Surrogate-model predictions

We ran ML-predicted r2SCAN+rVV10 on PtS (101) [P4₂/mmc] covered by BN (110) [F-43m] and found that its ideal work of separation is 0.7 J m⁻². We ran ML-predicted r2SCAN+rVV10 on V₃Si (110) [Pm-3n] covered by LaZn₅ (0001) [P6/mmm] and found that its ideal work of separation is 3.65 J m⁻². We ran ML-predicted r2SCAN+rVV10 on Li₃N (10-10) [P6/mmm] covered by HfGeTe₄ (010) [Cmc2₁] and found that its ideal work of separation is 0.4 J m⁻². When AuSn (0001) [P6₃/mmc] covered by HfRu (110) [Pm-3m] is calculated with ML-predicted r2SCAN+rVV10, the ideal work of separation is 2.9 J m⁻². We ran ML-predicted r2SCAN+rVV10 on Ti₃O (10-11) [P-31c] covered by LaMg₃ (100) [Fm-3m] and found that its ideal work of separation is 2.34 J m⁻². We ran ML-predicted r2SCAN+rVV10 on P4/mcc TaTe4(100) on Pm-3m Ca3SnO(100) (remark: this method failed a lab check: work of separation) and found that its ideal work of separation is 0.96 J m⁻². We ran ML-predicted r2SCAN+rVV10 on Cu₁₅Si₄ (110) [I-43d] covered by YbIn (100) [Pm-3m] and found that its ideal work of separation is 2.69 J m⁻². When Cu (110) [Fm-3m] covered by NiS (11-20) [R3m] is calculated with ML-predicted r2SCAN+rVV10, the ideal work of separation is 2.21 J m⁻².